# Approximate values from a learned model

With ML-DFT-r2SCAN, we obtain for Sr2RhVO6 (strontium rhodium vanadium oxide) (I4/m) a hole effective mass mp* of 2.51 m₀.

With ML-r²SCAN+rVV10 with HSE06 band edges, we obtain for the CrSb(10-10) (P63/mmc)/Sr2NBr(10-11) (R-3m) contact, lattice match 2 (remark: this method failed a lab check) a barrier height ΦBn of 1.98 eV.

Calculations on amorphous Ca2Sc2O5 on GaN with ML-r²SCAN with hybrid band edges (remark: a learned potential made the glass; this method failed a lab check) yield a CBO (barrier for electrons) of 1.57 eV.

Calculations on CaTiWO6 (calcium titanium tungsten oxide) (P312) (temperature: 300) with ML-DFT-r2SCAN yield a κL (avg., isotopically pure, 300 K, r2SCAN-BTE) of 3.7 W m⁻¹ K⁻¹.

With ML-r²SCAN+rVV10 with HSE06 band edges, we obtain for the WB(001) (I41/amd)/LaAlO3(01-12) (R-3c) contact (remark: this method failed a lab check) a barrier height ΦBn of 2.45 eV.

Calculations on the Hf-Pd-Ru compound HfPd4Ru2 (C2) with ML-DFT-r2SCAN yield a formation energy of -0.30 eV/atom.

With ML-DFT-r2SCAN, we obtain for amorphous tantalum silicon yttrium oxynitride (Si/(Ta+Si+Y) = 0.41, Y/(Ta+Si+Y) = 0.07, N/(N+O) = 0.36) (remark: a learned potential made the glass) a ΔEf of -2.21 eV/atom.

With ML-DFT-r2SCAN, we obtain for a (20-1) slab of Na2MnGa2O6 (sodium manganese gallium oxide) (C2/m) a specific surface energy of 0.87 J/m^2.

With ML-DFT-r2SCAN, we obtain for Sr2SmNbO6 (strontium samarium niobium oxide) (P-1) an ion-clamped dielectric constant (r²SCAN) of 4.28.

Calculations on monolayer PtSe2 on Ru(10-10) with ML-r²SCAN+rVV10 yield a Wad (unrelaxed) of 2.58 J/m^2.

Calculations on the (011) surface of AgSm3F9 (P21/m) with ML-DFT-r2SCAN yield a WF of 4.36 eV.

With ML-r²SCAN+rVV10, we obtain for Sr2CoTe (strontium cobalt telluride) (R3m) a Drude plasma frequency of 1.61 eV.